Estimated by a model fitted to DFT

1. InGaAs<sub>2</sub> (space group P-4m2), Zn diffusing interstitially, ordered zinc-blende, neutral charge state: ML-estimated r2SCAN migration barrier 0.51 eV
2. IGZO (space group P2/m), Ba diffusing interstitially, ordered crystalline, 2+ charge state: surrogate r2SCAN migration barrier 1.49 eV
3. silicon carbide (space group P6<sub>3</sub>mc), Ta–vacancy pair moving on the C sublattice, 4H, 1- charge state: ML-estimated r2SCAN migration barrier 4.3 eV
4. CoSi2 (space group Fm-3m), Ru migration by the vacancy mechanism, fluorite-type, on Si's site, paired with a vacancy of Si: ML-predicted r2SCAN migration barrier 1.99 eV
5. lanthanum oxide (space group P-3m1), Nb diffusing interstitially, hexagonal, 3+ charge state: ML-estimated r2SCAN migration barrier 1.92 eV
6. scandium oxide (space group Ia-3), Ca–vacancy pair moving on the Sc sublattice, bixbyite, 4- charge state: ML-r2SCAN migration barrier 2.49 eV
7. disilicon dinitride oxide (space group Cmc2<sub>1</sub>), Sn diffusing interstitially, orthorhombic, neutral charge state: surrogate HSE06 migration barrier 0.83 eV
8. SiGe (space group F-43m), Ru migration by the interstitial mechanism, ordered zinc-blende, charge +2: ML-r2SCAN migration barrier 1.27 eV
9. zirconium nitride (space group Fm-3m), La–vacancy pair moving on the N sublattice, rock-salt: ML-estimated r2SCAN migration barrier 3.97 eV
10. GaP (space group F-43m), B migration by the interstitial mechanism, zinc-blende, charge +3: ML-estimated HSE06 migration barrier 1.31 eV
11. HfZrO4 (space group Pc), Ag migration by the interstitial mechanism, ordered ferroelectric, charge 0: surrogate r2SCAN migration barrier 1.16 eV
12. beryllium oxide (space group P6<sub>3</sub>mc), Pd diffusing interstitially, wurtzite, 2+ charge state: ML-predicted r2SCAN migration barrier 1.34 eV
13. cuprous oxide (space group Pn-3m), Si diffusing interstitially, cuprite, neutral charge state: surrogate r2SCAN migration barrier 0.66 eV
14. aluminum nitride (space group P6<sub>3</sub>mc), Ti diffusing interstitially, wurtzite, 3+ charge state: ML-r2SCAN migration barrier 2.13 eV
15. zirconia (space group P4<sub>2</sub>/nmc), Pd diffusing interstitially, tetragonal, neutral charge state: ML-estimated r2SCAN migration barrier 1.41 eV
16. BN (space group F-43m), Cu migration by the interstitial mechanism, zinc-blende, charge 0: ML-r2SCAN migration barrier 0.61 eV
17. yttrium fluoride (space group Pnma), S diffusing interstitially, orthorhombic, 2+ charge state: ML-predicted r2SCAN migration barrier 1.26 eV
18. yttrium oxyfluoride (space group R-3m), Ru diffusing interstitially, rhombohedral, 4+ charge state: ML-r2SCAN migration barrier 2.13 eV
19. zinc sulfide (space group F-43m), Co diffusing interstitially, zinc-blende, 2+ charge state: estimated r2SCAN migration barrier 0.52 eV
20. cadmium telluride (space group F-43m), Ru diffusing interstitially, zinc-blende, 1+ charge state: ML-estimated HSE06 migration barrier 0.7 eV
21. platinum (space group Fm-3m), Sr–vacancy pair moving on the Pt sublattice, fcc: ML-estimated r2SCAN migration barrier 1.89 eV
22. gallium arsenide (space group F-43m), Hf diffusing interstitially, zinc-blende, 2+ charge state: ML-r2SCAN migration barrier 1.84 eV
23. LaAlO3 (space group R-3c), W migration by the interstitial mechanism, rhombohedral, charge +6: estimated HSE06 migration barrier 3.65 eV
24. zinc oxide (space group P6<sub>3</sub>mc), Co diffusing interstitially, wurtzite, 1+ charge state: ML-r2SCAN migration barrier 0.63 eV
25. germanium (space group Fd-3m), Nb–vacancy pair moving on the Ge sublattice, diamond-cubic, neutral charge state: ML-predicted r2SCAN migration barrier 1.45 eV
26. hafnium oxide (space group P2<sub>1</sub>/c), In diffusing interstitially, monoclinic, 3+ charge state: ML-r2SCAN migration barrier 2.51 eV
27. Y3Al5O12 (space group Ia-3d), S migration by the interstitial mechanism, garnet, charge +2: ML-estimated HSE06 migration barrier 1.26 eV
28. NiSi (space group Pnma), In migration by the vacancy mechanism, orthorhombic, on Si's site, paired with a vacancy of Si: ML-predicted r2SCAN migration barrier 1.94 eV
29. indium oxide (space group Ia-3), P diffusing interstitially, bixbyite, 1- charge state: estimated r2SCAN migration barrier 1.61 eV
30. tin dioxide (space group P4<sub>2</sub>/mnm), Re–vacancy pair moving on the Sn sublattice, rutile, 1- charge state: surrogate r2SCAN migration barrier 3.86 eV
31. indium phosphide (space group F-43m), W diffusing interstitially, zinc-blende, neutral charge state: ML-HSE06 migration barrier 1.2 eV
32. titanium dioxide (space group P4<sub>2</sub>/mnm), Te diffusing interstitially, rutile, 4+ charge state: surrogate HSE06 migration barrier 1.72 eV